Predictions of a model fitted to DFT (not calculations).

| compound | symmetry | system | functional | remark | result |
|---|---|---|---|---|---|
| Cd2BeGeP2Se2 | P-4m2 | - | ML-r²SCAN | - | K_0 66 GPa |
| PtSn4 on O-terminated diamond(001) | - | - | ML-r2SCAN with HSE06 band edges | this method failed a lab check | n-type SBH 3.40 eV |
| crystalline Nb3TaN4/amorphous Al2O3 stack | - | - | ML-r²SCAN | a learned potential made the glass; this method failed a lab check | effective workfunction Φ_eff 4.88 eV |
| Zr3Mg2O8 | P6_3mc | - | ML-r2SCANh | - | high-frequency dielectric constant 3.68 |
| Cmcm NiB(010) on R3c ZnSnO3(11-20) | - | - | ML-r2SCAN+rVV10 with HSE06 band edges | this method failed a lab check | n-type SBH 0.28 eV |
| ordered Mg0.25Cd0.75Te | I-42m | In replacing Cd, growth conditions giving the lowest defect formation energy | ML-r2SCAN+rVV10 with HSE06 band edges | further charges may be stable | defect formation energy at mid-gap 0.02 eV |
| a-Sb0.48Se0.35S0.17 | - | - | ML-r2SCAN+rVV10 | a learned potential made the glass | energy of formation ΔE_f -0.14 eV atom⁻¹ |
| In8Au2Mg3 | Cmmm | - | ML-r²SCAN | - | predicted band gap E_g 0.00 eV |
| LaCo2AlO5 | P21/c | - | ML-r2SCAN+U | - | predicted band gap E_g 2.81 eV |
| film of tetragonal SrS2(112) on hexagonal Cr2AlC(0001) | - | - | ML-r2SCAN+rVV10 | this method failed a lab check | W_sep 2.82 J/m² |
| PdSc2Te | Pbcm | - | ML-r2SCAN+rVV10 | - | ω_p 2.12 eV |
| Pb3HgCr3Tl10NO5 | Pmm2 | (001) facet | ML-r2SCAN+rVV10 | - | surface formation energy 0.30 J/m² |
| TiBa3O5 | P4/mmm | - | ML-r²SCAN | without LO-TO splitting | highest phonon wavenumber at q = 0 (without LO–TO splitting) 732 cm-1 |
| In0.1875Ga0.8125Sb/In0.125Al0.1875Ga0.6875As on GaSb(001) | - | - | ML-HSE06+SOC | this method failed a lab check | valence band offset ΔE_v (positive if lower in In0.125Al0.1875Ga0.6875As) 0.44 eV |
| MoSe3 | P1 | - | ML-r2SCAN+rVV10 | without LO-TO splitting | highest phonon wavenumber at q = 0 (without LO–TO splitting) 342 cm-1 |
| amorphous Sb88Sc12 oxynitride with 9% N | - | - | ML-r²SCAN | a learned potential made the glass | per-atom formation energy -1.72 eV atom⁻¹ |